Estimates, from a fitted model

# ML-estimated direct band-gap energy [eV]; ML-estimated modulus of elasticity [GPa]; ML-estimated highest Γ-point phonon frequency [cm⁻¹]; ML-estimated shear modulus G [GPa]
Eu3Tl2Sn2Se8 (europium thallium tin selenide) | 1.6 38 200 15.0
Sn0.51Ge0.49S | 1.5 48 314 20.6
GeS0.47Se0.53 | 1.4 50 294 20.9
SrSe3 (strontium selenide) | 1.6 53 239 21.6
CeSCl | 2.3 78 278 30.6
CsBaAsSe4 | 2.0 21 302 8.3
Li8TeC9N14 | 4.3 35 2134 14.1
AgY9Mo16O35 (silver yttrium molybdenum oxide) | 1.6 140 693 54
Sn6Te10Pb | 0.38 36 156 13.8
LiH5Ir2O | 3.0 78 2122 30.8
ordered KTe0.5Se1.5 | 2.1 19 238 7.2
Rb3La2Cl9 (rubidium lanthanum chloride) | 6.4 25 229 9.3
MgSi3As3 | 1.5 90 458 37.0
Fm-3m AgF0.8Cl0.2 | 4.0 29 240 10.9
KBaAsS4 | 3.0 26 447 10.4
KCl0.94Br0.06 | 7.8 23 157 9.1